Machine-learning estimates for known or invented materials:

ML-r2SCAN+rVV10 run on Tl3Cd2GeBr9 (P-3m1, #164) finished: electron mass (along c) = 0.36 m_e
ML-r2SCAN run on KNa2BP2 (P21, #4) finished: electron mass (along c) = 1.41 m_e
ML-r2SCAN+rVV10 run on Fr2LiSb (Cmcm, #63) finished: electron mass (along c) = 0.182 m_e
ML-r2SCAN+rVV10 run on Li(NH3)2Br (C2/c, #15) finished: electron mass (along c) = 0.44 m_e
ML-r2SCAN+rVV10 run on Sr2InS4 (P-1) finished: electron mass (along c) = 0.83 m_e
ML-r2SCAN+U run on MgMn4VW2O12 (P21/c, #14) finished: electron mass (along c) = 3.3 m_e
ML-r2SCAN run on AgAsSeO6 (P312, #149) finished: electron mass (along c) = 0.46 m_e
ML-r2SCAN+rVV10 run on K4P21I (Cmcm) finished: electron mass (along c) = 0.73 m_e
ML-r2SCAN+rVV10 run on KAuBrCl2 (C2/m, #12) finished: electron mass (along c) = 0.35 m_e
ML-r2SCAN+rVV10 run on scandium(III) formate (R-3c, #167) finished: electron mass (along c) = 2.69 m_e
ML-r2SCAN run on CaMnOS (Pca21, #29) finished: electron mass (along c) = 1.13 m_e
ML-r2SCAN+U run on Ca3FeMnO6 (R-3c, #167) finished: electron mass (along c) = 4.0 m_e
ML-r2SCAN+U run on NaBiWMoO8 (I-4, #82) finished: electron mass (along c) = 7.0 m_e
ML-r2SCAN+rVV10 run on CsRb2KO2 (Pnnm, #58) finished: electron mass (along c) = 0.40 m_e
ML-r2SCAN+rVV10 run on MgGe2S3 (Pnma, #62) finished: electron mass (along c) = 0.61 m_e
ML-r2SCAN run on CsRbGd2Cr4O16 (P1) finished: electron mass (along c) = 7.7 m_e
ML-r2SCAN+rVV10 run on Fr3Rb2SbO (I4/mcm, #140) finished: electron mass (along c) = 0.194 m_e
ML-r2SCAN run on BPuWO4(SO4) (I-4) finished: electron mass (along c) = 5.9 m_e
ML-r2SCAN+rVV10 run on AsH8C13NO5 (P-1, #2) finished: electron mass (along c) = 4.7 m_e
ML-r2SCAN run on K2Rb3H15F20 (R-3c) finished: electron mass (along c) = 0.63 m_e
ML-r2SCAN+rVV10 run on RbAuAl2Cl8 (R-3) finished: electron mass (along c) = 0.60 m_e
ML-r2SCAN+rVV10 run on KRbSn2As2 (P3m1, #156) finished: electron mass (along c) = 0.226 m_e
ML-r2SCAN run on Cs3Sc3ZrS8 (R-3m, #166) finished: electron mass (along c) = 1.15 m_e
ML-r2SCAN run on Pd3As2S8 (P-3m1) finished: electron mass (along c) = 0.73 m_e
ML-r2SCAN+U run on Na2YCeGe4O12 (C2, #5) finished: electron mass (along c) = 0.46 m_e
ML-r2SCAN run on K2Ba3F8 (P21/c, #14) finished: electron mass (along c) = 0.57 m_e
ML-r2SCAN run on Ga4SrS7 (Pmn21, #31) finished: electron mass (along c) = 0.66 m_e
ML-r2SCAN+rVV10 run on FrTlCl2 (R-3m, #166) finished: electron mass (along c) = 0.54 m_e
ML-r2SCAN+rVV10 run on Fr4Cs6Rb5Tl5F30 (P43, #78) finished: electron mass (along c) = 0.93 m_e
ML-r2SCAN+U run on K3Mo2AsS5O5 (P1, #1) finished: electron mass (along c) = 6.3 m_e
ML-r2SCAN+rVV10 run on La3Sc3Au2Se6S6 (Cmc21, #36) finished: electron mass (along c) = 0.95 m_e
ML-r2SCAN+rVV10 run on InVC2 (P-4m2, #115) finished: electron mass (along c) = 1.05 m_e